Approximate values: calculated results with some random noise added.

Modelling Ga-vacancy-assisted migration of Ga-site Al in GaN (gallium nitride) (triply negative) with approximate HSE06 hybrid DFT, one finds that the top of the highest hop in which the guest moves is 1.75 eV.
The table lists the approximate r2SCAN meta-GGA top of the highest hop in which the guest moves for Zr-vacancy-assisted migration of Zr-site Mg in ZrO2 (zirconia) (#14, monoclinic, net charge -6) (remark: The guest and the vacancy have formal charges of one sign, so they may repel, and be kept together only by the definition) as 2.1 eV.
Based on approximate HSE06 hybrid DFT, the top of the highest hop in which the guest moves for Zn-vacancy-assisted migration of Zn-site Si in ZnS (zinc sulfide) (#216, zinc-blende, net charge 0) is estimated at 2.1 eV.
For O-vacancy-assisted migration of O-site F in ZrO2 (zirconia) (#137, tetragonal, singly positive) (remark: At the highest saddle the closed shell isn't the lowest electronic state), approximate r2SCAN meta-GGA gives the top of the highest hop in which the guest moves as 1.6 eV.
For reference, the approximate r2SCAN meta-GGA top of the highest hop in which the guest moves for Zn-vacancy-assisted migration of Zn-site Cd in ZnO (zinc oxide) (doubly negative) is 0.49 eV.
Note that the approximate r2SCAN meta-GGA top of the highest hop in which the guest moves for Ir-vacancy-assisted migration of Ir-site Ta in Ir (iridium) is about 1.86 eV.
Density functional theory with approximate r2SCAN meta-GGA puts the top of the highest hop in which the guest moves for W migration by the vacancy mechanism in NiSi (Pnma, orthorhombic, on Ni's site, paired with a vacancy of Ni) at 2.4 eV.
With approximate HSE06 hybrid DFT, the top of the highest hop in which the guest moves for Zn-vacancy-assisted migration of Zn-site Sn in ZnO (zinc oxide) (net charge 0) is about 1.4 eV.
For N-vacancy-assisted migration of N-site P in Si3N4 (silicon nitride) (#176, β-phase, singly positive) (remark: At the highest saddle the closed shell isn't the lowest electronic state), approximate r2SCAN meta-GGA gives the top of the highest hop in which the guest moves as 3.2 eV.
With approximate r2SCAN meta-GGA, the top of the highest hop in which the guest moves for Se-vacancy-assisted migration of Se-site N in ZnSe (zinc selenide) (singly positive) is 2.8 eV.
Going by approximate r2SCAN meta-GGA, the top of the highest hop in which the guest moves for Si-vacancy-assisted migration of Si-site Ge in CoSi2 (cobalt disilicide) (#225, fluorite-type) should be 1.41 eV.
The value we adopt for the approximate HSE06 hybrid DFT top of the highest hop in which the guest moves of Sr migration by the vacancy mechanism in ZrO2 (P21/c, monoclinic, on Zr's site, paired with a vacancy of Zr, charge -6) (remark: The guest and the vacancy have formal charges of one sign, so they may repel, and be kept together only by the definition) is 2.2 eV.
For Si-vacancy-assisted migration of Si-site C in Si (silicon) (singly negative, unpaired electrons: 1), the top of the highest hop in which the guest moves at the approximate HSE06 hybrid DFT level of theory is 2.89 eV.
If you need the top of the highest hop in which the guest moves for Mg-vacancy-assisted migration of Mg-site Cd in MgO (magnesium oxide) (doubly negative), approximate HSE06 hybrid DFT gives 1.71 eV.
Question: For Ni-vacancy-assisted migration of Ni-site Ga in NiSi2 (nickel disilicide) (#225, fluorite-type) (remark: In r2SCAN the search met a form with two or more host atoms on other elements' sites, 3.3 eV under the path's top; The r2SCAN search in 96 sites also met a path whose top is at only about 3.0 eV), what is the top of the highest hop in which the guest moves in approximate r2SCAN meta-GGA? Answer: about 0.7 eV.
If you need the top of the highest hop in which the guest moves for Ga migration by the vacancy mechanism in In2O3 (Ia-3, bixbyite, on In's site, paired with a vacancy of In, charge -3), approximate r2SCAN meta-GGA gives about 2.26 eV.
